Approximate values from a learned model for materials that may not exist (not simulated directly):

ML-r2SCAN and r2SCAN+rVV10 run on ordered Mg0.5Cd0.5Se (space group I-42d) finished: optical permittivity ε_opt = 5.15
ML-HSE06 run on Cs3KNaTl3O4 (space group R-3m) finished: optical permittivity ε_opt = 4.44
ML-r2SCAN+U and HSE06 run on Ba3Pr11CoNi6O28 (space group I222) finished: optical permittivity ε_opt = 5.40
ML-HSE06 run on (NF3)(CF4) (space group P21/m) finished: optical permittivity ε_opt = 1.86
ML-HSE06 run on LiScO2 (space group R-3m) finished: optical permittivity ε_opt = 3.64
ML-HSE06 run on KSmSe2 (space group R-3m) finished: optical permittivity ε_opt = 4.99
ML-r2SCAN run on yttrium gallium garnet (Y3Ga5O12) finished: electronic contribution to the dielectric constant from r2SCAN = 3.83
ML-r2SCAN and r2SCAN+rVV10 run on Sr2La2Te5 (space group Cmce) finished: optical permittivity ε_opt = 8.3